ML estimates for possibly hypothetical materials (not first-principles results):

ML-r2SCAN with HSE06's shift run on a-Ti₀.₄₄Zr₀.₃₅Ba₀.₁₃Ge₀.₀₈O₁.₈₇ (remark: a learned potential made the glass; this method failed a lab check) finished: predicted Tauc optical gap = 4.40 eV
ML-r²SCAN run on Pr₂YAl₁₂Ni₆Au₃ (space group P6̄2m) finished: ΔH_f = -0.64 eV/atom